# Approximate values from a learned model for known or invented materials (not calculations)

According to ML-r2SCAN meta-GGA, Zr10Sc5As3Pt6 in I4/mcm has a bulk modulus (K) of 129 GPa. According to ML-r2SCAN meta-GGA, Ta2Ni3Pt2Au2 in Pnnn, orthorhombic has an ε″ (interband, 3 eV) of 23.4. According to ML-r2SCAN meta-GGA, Ho2TiO5 in Pnma, orthorhombic has a hole-polaron mass m_pol of 8.0 m_0. At the ML-r2SCAN+U level, MgCrF5 in C2/c, monoclinic shows a predicted direct band gap deformation potential ∂Eg,dir/∂ln V of -1.89 eV. According to ML-r2SCAN with HSE06's shift, glassy 57.1In2O3-21.4Ga2O3-21.4SnO2 (mol%) (remark: a learned potential made the glass; this method failed a lab check) has an index of refraction (n) for 633 nm light of 2.080. At the ML-r2SCAN+rVV10 level, TbSCl in Pnma, orthorhombic shows a ΔE to next CB of 0.08 eV. At the ML-r2SCAN meta-GGA level, CaCuSc3 in Pm-3m shows a saturation magnetization of 0.093 T. According to ML-r2SCAN meta-GGA, Y2Ag7Al3 in P2/m, monoclinic has a formation energy with SOC of -0.29 eV/atom. According to ML-r2SCAN meta-GGA, Cr3P2Pb4S2O4 in Pmmm has a FM stabilisation energy against the most favourable competing order of -85 meV per magnetic atom. At the ML-r2SCAN shifted to the HSE06 gap level, CdAl10O16 in R3m, rhombohedral shows a n⊥c (λ = 589 nm) of 1.73. At the ML-r2SCAN meta-GGA level, Cu3Ni2GeAl3 in P-62m, hexagonal shows an average sound velocity of 3.29 km/s. At the ML-r2SCAN meta-GGA level, Sr3Al3N5 in P-1, triclinic (evaluated at temperature T = 300 K) shows a wave-like tunneling share of κL in percent of 6.6. At the ML-r2SCAN meta-GGA level, Zr6Mn2Au in Immm, orthorhombic shows a density of states at the Fermi energy of 0.88 per eV per atom. At the ML-r2SCAN meta-GGA level, Sr2Mn2OSe2F2 in I4/mmm shows an asymptotic Curie temperature of -604 K. At the ML-DD-r2SCANH level, Rb6Ti2O7 in P2/c shows a minimum direct energy gap less the fundamental gap with the dielectric-dependent hybrid DD-r²SCANH of 0.032 eV. According to ML-r2SCAN+rVV10, BaMg2As2(0001) (P-3m1) on top of ZnAl2S4(100) (Fd-3m) has an interfacial dipole of -1.44 eV.